A machine-learned model estimated all of the following values to approximate the stated functional; they are not calculations or measurements. Some random noise has been added.

ML-estimated hybrid DFT (HSE06) interstitial binding energy (relative to the existing neutral cluster and a distant neutral interstitial, positive if bound) for a single hydrogen interstitial attached to the vacancy-centred P3V cluster in diamond-cubic Ge (#227): about 1.99 eV.
Based on ML-estimated DFT (r2SCAN), the best-site segregation energy for one sulfur atom in an interstitial position at the interface of RhSi on Si(100) (remark: an idealized interface) is estimated at about -1.78 eV.
ML-estimated hybrid DFT (HSE06) predicts the complex binding energy (isolated defects minus complex) for neutral defects for a P–As defect pair (P_O–As_O) in rutile SnO2 (P42/mnm) to be 1.2 eV.
If ML-estimated hybrid DFT (HSE06) is used for one sodium atom in an interstitial position attached to a dopant-vacancy complex of composition Te3V in diamond cubic Si (Fd-3m), the resulting neutral-interstitial binding energy is 1.4 eV.
For magnesium at a site normally held by Si at the Si(100) face beneath a layer of Pt₃Ga (remark: an idealized interface), the solute segregation energy (energy with the dopant at its preferred interface site less that with it in the semiconductor) expected from ML-estimated DFT (r2SCAN) is -3.7 eV.
Modelling a layer of Sb(0001) on a substrate of B-terminated aluminium diboride-structured ScB₂(11-21) with 12.4 atoms of boron per square nanometre sandwiched between them (remark: this method has passed no lab check, and failed one on pairs that react) with ML-estimated r²SCAN+rVV10, one finds that the relaxed work of separation (impurity left on the energetically preferred surface) is 0.3 J/m^2.
Property: dopant segregation energy (best interface site relative to the semiconductor interior, negative if the interface is preferred); system: bismuth on a host lattice site located at the SiGe(110)/ZrGe₂ boundary (remark: an idealized interface); ML-estimated DFT (r2SCAN) value: -1.25 eV.
As for the Fe(110)/rock salt-structured HfC(001) interface after the addition of 4.0 atoms of titanium per square nanometre (remark: not checked against measurements), the relaxed separation work with ML-estimated DFT (r2SCAN) comes out at about 3.2 J/m^2.
For vanadium substituting for beryllium paired with interstitial chromium in wurtzite beryllium monoxide, the binding energy of the complex for neutral defects (> 0 is attractive) at the ML-estimated hybrid DFT (HSE06) level of theory is about 2.1 eV.
In the ML-estimated hybrid DFT (HSE06) description of a defect pair of silicon-site manganese and germanium-site platinum (Mn_Si–Pt_Ge) in zincblende Si₀.₅Ge₀.₅ (compositionally ordered alloy), the pairing energy (neutral defects, positive = bound) is about 1.2 eV.
What does ML-estimated DFT (r2SCAN) give for the minimum segregation energy (interface minus semiconductor interior, at the most favourable site) of substitutional bismuth at the interface between Al and Si(110) (remark: an idealized interface)? -0.86 eV.
The short answer is that the ML-estimated DFT (r2SCAN) minimum segregation energy (interface minus semiconductor interior, at the most favourable site) for manganese at an interstitial site sitting between the Ca (fcc) film and the Si(100) surface (remark: an idealized interface) is -2.1 eV.
Here the relaxed work of adhesion for the K(110)/Co2Si-structured Ni₂Si(100) boundary decorated with 1.83 ML of hydrogen (remark: not checked against measurements) is given by ML-estimated DFT (r2SCAN) as 1.30 J/m^2.
Note that the ML-estimated r²SCAN+rVV10 relaxed work of separation (cost per unit area of detaching the film, with the impurity on the more favourable face) for Ag(001) on ZrO₂(101) (tetragonal zirconia type) with boron at 1.07 monolayer coverage trapped beneath the film (remark: this method failed a lab check: a work of adhesion's change between two substrates) is 1.13 J/m^2.
For Co(0001) in contact with Ta-terminated TaN(10-11) (tungsten carbide type) across an interface containing hydrogen at 0.67 monolayer coverage (remark: this method has passed no lab check, and failed one on pairs that react), we find the ML-estimated r²SCAN+rVV10 relaxed separation work (lower of the values for leaving the impurity on the film or on the substrate) to be 3.1 J/m^2.
In ML-estimated hybrid DFT (HSE06), the pair binding energy (neutral pair from neutral constituents, isolated defects minus complex) associated with a nearest-neighbor H(Ge)–Mo(i) pair in Ge is 2.20 eV.
ML-estimated hybrid DFT (HSE06) puts the binding energy (positive if they attract) (between neutral defects) for the nitrogen–palladium complex (N_{Ge}–Pd_{Ge}) in germanium at about 1.6 eV.
